Estimated by a model fitted to DFT

Q: What does ML-predicted r2SCAN give for $\mathrm{Mo_{i}}$ migration in cadmium telluride (3+ charge state)?
A: The migration barrier is 1.2 eV.

Task: estimate the ML-r2SCAN result for $\mathrm{Cr_{i}}$ migration in lanthanum aluminate [No. 167] (rhombohedral, 1+ charge state).
Answer: migration barrier 1.79 eV

Q: What does ML-estimated r2SCAN give for diffusion of As-site Cl via As vacancies in gallium arsenide (1+ charge state)?
A: The migration barrier is 2.66 eV.

Q: What does ML-estimated HSE06 give for $\mathrm{Cu_{i}}$ migration in yttrium oxide [No. 206] (bixbyite, 2+ charge state)?
A: The migration barrier is 1.12 eV.

Task: estimate the ML-r2SCAN result for diffusion of Si-site Cd via Si vacancies in silicon carbide [No. 216] (3C, 4- charge state).
Answer: migration barrier 3.89 eV

Q: What does ML-HSE06 give for $\mathrm{Sn_{i}}$ migration in zirconia [No. 137] (tetragonal, 4+ charge state)?
A: The migration barrier is 2.61 eV.

Task: estimate the ML-predicted r2SCAN result for $\mathrm{Mo_{i}}$ migration in aluminum nitride (1+ charge state).
Answer: migration barrier 2.01 eV

Task: estimate the ML-r2SCAN result for $\mathrm{N_{i}}$ migration in zinc oxide (3+ charge state).
Answer: migration barrier 1.38 eV

Q: What does ML-r2SCAN give for diffusion of Rh-site P via Rh vacancies in rhodium?
A: The migration barrier is 1.19 eV.

Task: estimate the ML-estimated r2SCAN result for $\mathrm{Ag_{i}}$ migration in boron arsenide [No. 216] (zinc-blende, neutral charge state).
Answer: migration barrier 1.07 eV

Q: What does ML-r2SCAN give for He migration by the interstitial mechanism in Nb [Im-3m] (bcc)?
A: The migration barrier is 0.12 eV.

Task: estimate the ML-predicted r2SCAN result for C migration by the interstitial mechanism in SiGe [F-43m] (ordered zinc-blende, charge -2).
Answer: migration barrier 0.83 eV

Task: estimate the ML-HSE06 result for Ge migration by the interstitial mechanism in SnO2 [P42/mnm] (rutile, charge +2).
Answer: migration barrier 0.97 eV

Task: estimate the ML-r2SCAN result for Ga migration by the vacancy mechanism in NiSi2 [Fm-3m] (fluorite-type, on Ni's site, paired with a vacancy of Ni).
Answer: migration barrier 3.46 eV

Task: estimate the ML-predicted r2SCAN result for W migration by the interstitial mechanism in YF3 [Pnma] (orthorhombic, charge +6).
Answer: migration barrier 2.78 eV

Q: What does ML-estimated r2SCAN give for $\mathrm{Bi_{i}}$ migration in alumina [No. 167] (corundum, 2+ charge state)?
A: The migration barrier is 2.49 eV.